Estimates, from a fitted model

Columns: ML-estimated Young's modulus E [GPa]; ML-estimated linear thermal expansion coefficient [10⁻⁶ K⁻¹]; ML-estimated volume per atom [Å³]; ML-estimated bulk modulus K [GPa]
Co₂Pt = 230 13.3 12.58 221
TaZnSb₂Pt₂ = 130 9.0 19.80 136
Cr9Mo31 = 310 5.5 14.77 238
Si₃Pd₂ = 140 11.7 15.39 145
MnNiAs = 120 15.4 13.81 99
Cs₂Au = 10 42.8 51.5 7.7
Fe2GeB2 = 260 11.7 9.62 188
Na₃W₂₀ = 280 6.6 16.18 248